Estimates from a network trained on simulations for real and hypothetical materials

| formula | symmetry | system | theory | remark | result |
|---|---|---|---|---|---|
| ScCo4Ru | #216 | - | ML-r²SCAN | - | lightness in the CIE L*a*b* color space 81.1 |
| amorphous tantalum lutetium oxynitride (Ta0.79Lu0.21O1.267N0.682) | - | - | ML-r²SCAN+rVV10 | a learned potential made the glass | mean bond length ⟨d⟩ 2.077 Å |
| Na2Si2S5 | #63 | at T = 300 K | ML-r²SCAN | - | C_V/V 1.49 MJ/(m³ K) |
| HgMgTe2 | #122 | V(Te) defect, optimal growth conditions for forming the defect | ML-r²SCAN+rVV10 with HSE06 band edges | further charges may be stable | ΔE_f(q = +2) with the Fermi energy at the VBM 0.35 eV |
| Ag5LuW4O16 | #88 | - | ML-r²SCAN | - | cohesive energy with SOC 5.56 eV per atom |
| Ba2GaGe | #38 | - | ML-r²SCAN | - | D_calc 5.07 g/cm^3 |
| ZnFe3B2P3O16 | P212121 | - | ML-r²SCAN | - | total magnetic moment per atom 0.001 μB/atom |
| Y5MgNi4B4C | P4/nmm | - | ML-r²SCAN | - | density of states at the Fermi level 0.530 per eV per atom |